Surrogate-model predictions

surrogate r2SCAN+rVV10 run on Tc (10-10) (P6_3/mmc) on top of ZrGe (110) (Pnma) finished: ideal work of separation (W_sep) = 3.7 J/m^2
surrogate r2SCAN+rVV10 run on Ti5Te4 (100) (I4/m) on top of Nb5Si3 (101) (I4/mcm) finished: ideal work of separation (W_sep) = 1.8 J/m^2